Estimated by a model fitted to DFT

At the surrogate r²SCAN+rVV10 level, cubic YRh$_{2}$(111)/W(111) (Im-3m) shows a work of separation of 4.16 J/m².

According to surrogate r²SCAN+rVV10, TiN(001) on NiSi(111) (MnP structure) (remark: this method has passed no lab check, and failed one on pairs that react) has a work of separation of 1.99 J/m².

At the surrogate r²SCAN+rVV10 level, Zn(0001) on top of baddeleyite-structured HfO$_{2}$(001) (remark: this method failed a lab check: a work of adhesion's change between two substrates) shows a work of separation of 0.76 J/m².

At the surrogate r²SCAN+rVV10 level, Fm-3m Cu(111) on R-3m MgAl2Se4(0001) (remark: this method failed a lab check: work of separation) shows a work of separation of 0.5 J/m².

According to surrogate r²SCAN+rVV10, hexagonal VB$_{2}$(10-11)/rhombohedral RbYS$_{2}$(10-14) (remark: this method failed a lab check: work of separation) has a work of separation of 0.83 J/m².

At the surrogate r²SCAN+rVV10 level, tetragonal Ti$_{5}$Si$_{4}$(001)/rhombohedral CuCrO$_{2}$(1-102) (remark: this method failed a lab check: work of separation) shows a work of separation of 1.86 J/m².

At the surrogate r²SCAN+rVV10 level, hexagonal BaAg$_{5}$(0001)/cubic Fe$_{3}$O$_{4}$(111) shows a work of separation of 2.02 J/m².

At the surrogate r²SCAN+rVV10 level, tetragonal RuO$_{2}$(100)/tetragonal TiGa$_{3}$(112) shows a work of separation of 3 J/m².